Values estimated by a neural network.

Sc2Co15Si2Ni9Rh in P4/mbm / ML-r²SCAN / transverse sound velocity 3.18 km/s
In2Ba6O in P21/c / ML-r²SCAN / total DOS at the Fermi energy 0.71 per eV per atom